Compound & Symmetry & System & Method & Remark & Result \\
\hline
film of PtTe$_2$ on AlN (0001) & - & - & ML-r2SCAN meta-GGA & - & interface energy per unit area 1.90 J/m^2 \\
amorphous Sb38Se34Te28 & - & - & ML-r2SCAN meta-GGA & a learned potential made the glass & DC dielectric constant 38.2 \\
Fm$\bar{3}$m Th (111)/P6$_3$/mmc Lu (0001) junction & - & - & ML-r2SCAN+rVV10 & this method failed a lab check & work of separation W$_{sep}$ 2.46 J/m^2 \\
triclinic Cl$_2$H$_{12}$N$_2$OSSn$_{11}$ & P$\bar{1}$ & - & ML-r2SCAN+rVV10 & - & formation enthalpy -0.33 eV per atom \\
Ba4La3BiTe8 & R-3m & - & ML-r2SCAN+rVV10 & - & formation enthalpy -1.85 eV per atom \\
face-centered cubic columbium & - & Ru at infinite dilution & ML-r2SCAN meta-GGA & - & solution energy relative to the elemental solute -1.04 eV \\
VIr on c-BN(110) & - & - & ML-r2SCAN meta-GGA & - & interface energy per unit area 3.85 J/m^2 \\
tetragonal Ba$_2$InRh$_3$Si$_2$Sn$_2$ & P$\bar{4}$m2 & - & ML-r2SCAN meta-GGA & - & compression modulus 77 GPa \\
CuZn(110) on Ti5Si3(10−10) (Mn5Si3 structure) & - & - & ML-r2SCAN+rVV10 & this method failed a lab check & work of separation W$_{sep}$ 3.14 J/m^2 \\
monoclinic Al$_3$As$_6$Ge$_3$Na$_5$ & P2/m & - & ML-HSE06 hybrid DFT & - & predicted E$_{gap}$ 1.15 eV \\
P-3m1 Sb2Te(0001) on P6/mmm TaB2(10-11) & - & - & ML-r2SCAN+rVV10 & this method failed a lab check & work of separation W$_{sep}$ 0.80 J/m^2 \\
orthorhombic Ag-Co compound AgCo & Pnma & - & ML-r2SCAN meta-GGA & - & predicted E$_{gap}$ 0.00 eV \\
(001) monoclinic strontium arsenide SrAs$_2$ surface & P2$_1$/c & from the bulk band edges & ML-r2SCAN meta-GGA & - & VBM depth below vacuum 3.57 eV \\
orthorhombic tantalum titanium molybdenum carbide Ta$_3$Ti$_2$Mo$_5$C$_5$ & Imm2 & - & ML-r2SCAN meta-GGA & - & predicted E$_{gap}$ 0.00 eV \\
film of V$_3$Ge on ZnTe (001) & - & - & ML-r2SCAN meta-GGA & - & interface energy per unit area 1.22 J/m^2 \\
(10$\bar{1}$1) hexagonal Mn-Be compound MnBe$_2$ surface & P6$_3$/mmc & - & ML-r2SCAN meta-GGA & - & surface energy per unit area 2.82 J/m^2 \\